Machine-learning estimates, not calculations

## InP in F-43m, vacancy-mediated Nb diffusion, zinc-blende, on In's site, paired with a vacancy of In, charge -1
ML-estimated r2SCAN results
migration barrier: 1.76 eV

## 4H-SiC in P63mc, P_Si-V_Si complex
ML-estimated HSE06 results
binding energy in the neutral charge state: 2.51 eV